Neural-network predictions for known or invented materials (not calculations):

[ML-r2SCAN] orthorhombic Co6GeSbN2 in Pmn21, neutral N vacancy defect, under nitrogen-rich conditions: E_form = 0.34 eV
[ML-r2SCAN] TiO2-doped ZrO2 glass (4 mol% TiO2) (remark: a learned potential made the glass): static dielectric constant = 24.4
[ML-HSE06] Ca2GeO4 in I4/mmm, Ge vacancy (remark: further charges may be stable): charge-state transition level (0/−) referenced to the VBM = 1.43 eV
[ML-r2SCAN+rVV10] amorphous Ge33Te33S34 (remark: a learned potential made the glass): density = 4.21 g cm⁻³
[ML-r2SCAN+rVV10 with HSE06 band edges] KI (100) [Fm-3m] on BaSnO3 (110) [Pm-3m]: hole barrier from KI into BaSnO3 = 1.06 eV
[ML-r2SCAN] tetragonal CuMg4Ti2Ga in I4/mcm, (102) surface: workfunction = 3.72 eV
[ML-HSE06] orthorhombic SrVO2(SO3)F in Pbca, O vacancy defect (remark: further charges may be stable): charge-state transition level (+/0) referenced to the VBM = 1.66 eV
[ML-r2SCAN] trigonal Na8LiTi2TeN5 in P-3m1: static k value = 11.2
[ML-HSE06, on the structure from r2SCAN] rhombohedral Ba15FeO16 in R3: ε_∞ = 3.69
[ML-HSE06] orthorhombic BaWON2 in Pna21: estimated bandgap energy = 1.97 eV
[ML-r2SCAN] trigonal ScGe3N5 in P3m1 (remark: without LO-TO splitting): maximum zone-center phonon frequency (no LO-TO splitting) = 912 cm-1
[an ML model of a learned potential] S59Sn24Ge17 glass: density = 3.67 g cm⁻³
[ML-r2SCAN and r2SCAN+rVV10] monoclinic ZnInBrCl2 in P21/m: static k value = 16.0
[ML-r2SCAN] orthorhombic AcTiAsO2 in Cmcm: estimated bandgap energy = 0.00 eV
[ML-r2SCAN with HSE06's shift] P2O5-Nb2O5-ZnO glass (18.2 mol% ZnO and 12.7 mol% Nb2O5, balance P2O5) (remark: a learned potential made the glass; this method failed a lab check): estimated E_g (Tauc) = 4.53 eV
[ML-r2SCAN] orthorhombic MnAuGe in Ima2, (211) surface: surface formation energy = 0.81 J/m²
[ML-HSE06] cubic In26AlSb27 in F-43m: estimated bandgap energy = 0.48 eV
[ML-r2SCAN+rVV10 with HSE06 band edges] Fm-3m CaO(100) on I4/mmm Ba2CdP2(001): hole barrier from CaO into Ba2CdP2 = -2.50 eV
[ML-r2SCAN+rVV10] SrMg2As2 (0001) [P-3m1] on HfH2 (101) [I4/mmm] (remark: this method failed a lab check): work of separation per unit area = 1.20 J/m²
[ML-r2SCAN with HSE06 band edges] tetragonal Ag2GaInS4 in I-4, C-for-S substitution, growth conditions giving the lowest defect formation energy (remark: further charges may be stable): formation energy with the Fermi level at midgap = 4.37 eV
[ML-r2SCAN] orthorhombic Dy2O3 (dysprosia) in Pnma, (100) surface (remark: 4f levels left out): valence band maximum below the vacuum level = 6.39 eV
[ML-r2SCAN+rVV10] Ga0.48Sn0.28In0.24O1.64 glass (remark: a learned potential made the glass): energy of formation ΔE_f = -1.87 eV/atom
[ML-r2SCAN] monoclinic Sr2FeRh2 in C2/c, (111) surface: workfunction = 2.45 eV
[ML-r2SCAN] trigonal Ti2NbTe6 in P-31m, (10-10) surface: workfunction = 4.88 eV